Values estimated by a neural network for materials that may not exist (not first-principles results):

Task: estimate the ML-r2SCAN+rVV10 result for InErCs2Br4Cl2 (P2_1/c, monoclinic).
Answer: shear modulus 6.9 GPa

Q: What does ML-r2SCAN+rVV10 give for OCd2GaSe4 (P1, triclinic)?
A: The shear modulus is 12.9 GPa.

Task: estimate the ML-r2SCAN meta-GGA result for MoPaRb2O6 (I4/mmm, tetragonal).
Answer: shear modulus 77 GPa

Task: estimate the ML-r2SCAN+U result for FeO2 (iron dioxide) (Pnnm, orthorhombic).
Answer: shear modulus 102 GPa

Task: estimate the ML-r2SCAN meta-GGA result for AuRhAl2Bi2 (P-4m2).
Answer: shear modulus 29.8 GPa

Q: What does ML-r2SCAN meta-GGA give for Ga2LaSi2 (P4/mmm, tetragonal)?
A: The shear modulus is 28.3 GPa.

Q: What does ML-DFT (PBEsol) give for Y4Ga2O (Cmce)?
A: The shear modulus is 40.2 GPa.

Task: estimate the ML-r2SCAN+rVV10 result for Cs2Fr4Se3O3F12 (P-1, triclinic).
Answer: shear modulus 8.4 GPa